- LuInGeSe3 (I-42m): ML-DFT (r2SCAN) predicted bandgap energy 0.40 eV
- Br24CdCl8Cs14Sr2Zn6 (P1): ML-hybrid DFT (HSE06) predicted bandgap energy 4.74 eV
- La6N4Ru (I4/mmm), (114) surface: ML-DFT (r2SCAN) work function 2.23 eV
- SrPd3Zn2 (P6/mmm): ML-DFT (r2SCAN) Drude plasma frequency 5.18 eV
- Mg4Pd3Ag (R-3m), (10-17) surface: ML-DFT (r2SCAN) work function 3.94 eV
- BiH3O6Zn2 (R-3c), (01-12) surface: ML-DFT (r2SCAN) γ_surf 0.40 J/m^2
- La2Au4ZnBi (P-3m1): ML-DFT (r2SCAN) Drude plasma frequency 3.75 eV
- crystalline TaTiN2 on amorphous HfO2, interfacial oxygen 2 nm⁻²: ML-DFT (r2SCAN) (remark: a learned potential made the glass; this method failed a lab check) effective work function 4.17 eV
- C5H8ClN5O6 (P-1): ML-DFT (r2SCAN) direction-averaged phonon thermal conductivity of the isotopically pure crystal at 300 K from the Boltzmann transport equation with r2SCAN 1.44 W/(m·K)
- BiF40LaP3Sb3 (C2), neutral Bi monovacancy, Bi-rich: ML-r²SCAN+rVV10 defect formation enthalpy ΔH_f 13.81 eV
- crystalline Tc on amorphous ZrO2: ML-DFT (r2SCAN) (remark: a learned potential made the glass) unrelaxed work of separation 2.41 J/m^2
- La2Mg4In15Hg2 (P63/mmc): ML-DFT (r2SCAN) shear modulus G 13.8 GPa
- Zn (Fm-3m), dilute Ga solute: ML-DFT (r2SCAN) impurity solution energy relative to its pure element 0.18 eV
- interface of In0.8125Al0.1875As0.5P0.5 with InxGa1−xP (x = 0.8125) grown on InP(001): ML-HSE06 + spin-orbit coupling (remark: this method failed a lab check) conduction band offset (In0.8125Ga0.1875P relative to In0.8125Al0.1875As0.5P0.5) 0.02 eV
- Y3ZrZn4 (P4/mmm): ML-DFT (r2SCAN) Drude plasma frequency 3.18 eV
- amorphous N37Bi33Ti19Nb11 oxide: ML-r²SCAN with HSE06's shift (remark: a learned potential made the glass; this method failed a lab check) predicted Tauc-plot optical bandgap 3.73 eV
- orthorhombic SiS2(100)/monoclinic AlGa3N4(010) [wurtzite (11-20)] junction: ML-r²SCAN+rVV10 with HSE06 band edges valence band offset (SiS2 relative to AlGa3N4) -0.96 eV
- (In2O3)0.83(Ta2O5)0.17 glass: ML-r²SCAN+rVV10 (remark: a learned potential made the glass) ΔE_form -2.07 eV atom⁻¹
- ordered CaTe0.5Se0.5 (R-3m): ML-r²SCAN+rVV10 (remark: without LO-TO splitting) highest phonon wavenumber at q = 0 (without LO–TO splitting) 226 cm-1
- BeMgTe2 (P-1), for T = 300 K: ML-r²SCAN+rVV10 lattice thermal conductivity without isotope scattering 5.7 W/(m·K)
- Fm-3m Al(100) on R-3m B6As(10-11): ML-r²SCAN+rVV10 with HSE06 band edges (remark: this method failed a lab check) Φ_Bn 1.32 eV
- Al14As19Se54S13 glass: ML-r²SCAN+rVV10 (remark: a learned potential made the glass) ΔE_form -0.30 eV atom⁻¹
- Cu2O4Ti (P4122), interstitial Cu (Cu_i) diffusion, ion charge: 2, path: the easiest: ML-HSE06 on a learned potential's paths migration energy barrier 0.31 eV
- Nb3CSe3 (P21/m), neutral C vacancy, C-rich: ML-DFT (r2SCAN) defect formation enthalpy ΔH_f 1.99 eV